These calculated values have been blurred a little, so none is exact.

For reference, the approximate r2SCAN+rVV10 with HSE06 band edges conduction band offset of Rb3AuO with respect to BiAlO3 for a film of cubic Rb3AuO(110) on rhombohedral BiAlO3(11-20) is -1.25 eV.
For a film of CaFe2O4-type SrY2O4(001) on cubic SrSe(100), the approximate r2SCAN+rVV10 with HSE06 band edges conduction band offset of SrY2O4 with respect to SrSe is 0.6 eV.
Note on F-43m BN(100) on Pm-3m KNiF3(100): conduction band offset of BN with respect to KNiF3 with approximate r2SCAN+rVV10 with HSE06 band edges is about 1.86 eV.
System: a film of cubic CoO(100) on zinc-blende BN(110); functional: approximate r2SCAN+rVV10 with HSE06 band edges; conduction band offset of CoO with respect to BN: about -0.52 eV.
For Fm-3m Mg2Sn(111) on P63/mmc YSF(0001), approximate r2SCAN+rVV10 with HSE06 band edges gives the conduction band offset of Mg2Sn with respect to YSF as about 0.0 eV.
Q: What is the approximate r2SCAN+rVV10 with HSE06 band edges conduction band offset of La2O2S with respect to HfO2 for a film of trigonal La2O2S(0001) on cubic HfO2(111)? A: -0.73 eV.
Using approximate r2SCAN+rVV10 with HSE06 band edges, we find that the conduction band offset of Ga2AsP with respect to Pb2ZrTiO6 for P-4m2 Ga2AsP(100) [zincblende (110)] on I4mm Pb2ZrTiO6(110) [perovskite (100)] is about -0.16 eV.
